Values estimated by a neural network for materials that may not exist (not first-principles results).

| Formula | Functional | Remark | Electron barrier from the first layer into the second [eV] |
|---|---|---|---|
| KTa0.75Sb0.25O3/YInO3 on GdScO3(001) | an ML model of a dielectric-dependent hybrid with spin–orbit coupling | this method failed a lab check | 1.2 |
| β-(Al<sub>0.75</sub>Ga<sub>0.25</sub>)<sub>2</sub>O<sub>3</sub>/β-AlGaO<sub>3</sub> heterostructure, strained to β-Al<sub>1.25</sub>In<sub>0.25</sub>Ga<sub>0.5</sub>O<sub>3</sub> (−201) | an ML model of a dielectric-dependent hybrid with spin–orbit coupling | this method failed a lab check | -0.4 |
| KNbO<sub>3</sub>/NaTa<sub>0.25</sub>Nb<sub>0.75</sub>O<sub>3</sub> heterostructure, strained to KTaO<sub>3</sub> (001) | an ML model of a dielectric-dependent hybrid with spin–orbit coupling | this method failed a lab check | 0.3 |
| BaHf<sub>0.75</sub>Ti<sub>0.25</sub>O<sub>3</sub>/LaScO<sub>3</sub> heterostructure, strained to LaScO<sub>3</sub> (001) | an ML model of a dielectric-dependent hybrid with spin–orbit coupling | this method failed a lab check | 1.8 |
| LaScO<sub>3</sub>/KTaO<sub>3</sub> heterostructure, strained to PbHf<sub>0.25</sub>Ti<sub>0.75</sub>O<sub>3</sub> (001) | an ML model of a dielectric-dependent hybrid with spin–orbit coupling | this method failed a lab check | -2.6 |
| YInO<sub>3</sub>/SrZrO<sub>3</sub> heterostructure, strained to Y<sub>0.5</sub>Bi<sub>0.5</sub>LuO<sub>3</sub> (001) | an ML model of a dielectric-dependent hybrid with spin–orbit coupling | this method failed a lab check | 0.6 |
| β-(Al<sub>0.75</sub>In<sub>0.25</sub>)<sub>2</sub>O<sub>3</sub>/β-AlGaO<sub>3</sub> heterostructure, strained to β-Al<sub>1.25</sub>In<sub>0.25</sub>Ga<sub>0.5</sub>O<sub>3</sub> (−201) | an ML model of a dielectric-dependent hybrid with spin–orbit coupling | this method failed a lab check | -0.1 |
| BaSnO<sub>3</sub>/CaMnO<sub>3</sub> heterostructure, strained to NdGaO<sub>3</sub> (001) | an ML model of a dielectric-dependent hybrid with spin–orbit coupling | this method failed a lab check | 0.4 |
| β-(Al<sub>0.375</sub>Ga<sub>0.625</sub>)<sub>2</sub>O<sub>3</sub>/β-(Al<sub>0.625</sub>Ga<sub>0.375</sub>)<sub>2</sub>O<sub>3</sub> heterostructure, strained to β-AlGaO<sub>3</sub> (−201) | an ML model of a dielectric-dependent hybrid with spin–orbit coupling | this method failed a lab check | 0.5 |
| β-(Al<sub>0.375</sub>Ga<sub>0.625</sub>)<sub>2</sub>O<sub>3</sub>/β-Sc<sub>0.5</sub>In<sub>0.25</sub>Ga<sub>1.25</sub>O<sub>3</sub> heterostructure, strained to β-Ga<sub>2</sub>O<sub>3</sub> (001) | an ML model of a dielectric-dependent hybrid with spin–orbit coupling | this method failed a lab check | -0.3 |
| β-Al<sub>1.25</sub>In<sub>0.25</sub>Ga<sub>0.5</sub>O<sub>3</sub>/β-(Al<sub>0.75</sub>In<sub>0.25</sub>)<sub>2</sub>O<sub>3</sub> heterostructure, strained to β-Al<sub>1.5</sub>Ga<sub>0.5</sub>O<sub>3</sub> (−201) | an ML model of a dielectric-dependent hybrid with spin–orbit coupling | this method failed a lab check | 0.2 |
| KTa<sub>0.5</sub>Sb<sub>0.5</sub>O<sub>3</sub>/YGa<sub>0.25</sub>Lu<sub>0.75</sub>O<sub>3</sub> heterostructure, strained to Sr<sub>0.5</sub>Pb<sub>0.5</sub>TiO<sub>3</sub> (001) | an ML model of a dielectric-dependent hybrid with spin–orbit coupling | this method failed a lab check | 1.5 |
| BaSnO3/SrZrO3 on LaAl0.25Sc0.75O3(001) | an ML model of a dielectric-dependent hybrid with spin–orbit coupling | this method failed a lab check | 2.5 |
| La<sub>0.5</sub>Y<sub>0.5</sub>Al<sub>0.25</sub>Ga<sub>0.75</sub>O<sub>3</sub>/KTaO<sub>3</sub> heterostructure, strained to LaAl<sub>0.75</sub>Ga<sub>0.25</sub>O<sub>3</sub> (001) | an ML model of a dielectric-dependent hybrid with spin–orbit coupling | this method failed a lab check | -2.6 |
| KTaO<sub>3</sub>/Ba<sub>0.5</sub>Pb<sub>0.5</sub>TiO<sub>3</sub> heterostructure, strained to SrGeO<sub>3</sub> (001) | an ML model of a dielectric-dependent hybrid with spin–orbit coupling | this method failed a lab check | -0.1 |
| LaAlO<sub>3</sub>/NaNbO<sub>3</sub> heterostructure, strained to GdScO<sub>3</sub> (001) | an ML model of a dielectric-dependent hybrid with spin–orbit coupling | this method failed a lab check | -2.1 |